a (101)-oriented orthorhombic FeGe2Bi3O10 surface (Pnma) was studied in ML-r2SCAN meta-GGA, where its E_vac − E_VBM equals 5.42 eV.
I-42d CdSnP2(101) on R-3m SrZrN2(10-14) was studied in ML-r²SCAN+rVV10 (remark: this method failed a lab check), where its work of separation equals 0.90 J m-2.
A neutral vacant iron site in cubic FeCo7 (Fm-3m) (iron chemical potential at its upper limit) was studied in ML-r2SCAN meta-GGA, where its defect formation energy equals 1.93 eV.
MoAl5 in contact with Cd2SeTe(001) was studied in ML-r2SCAN meta-GGA, where its interfacial energy σ equals 0.93 J m-2.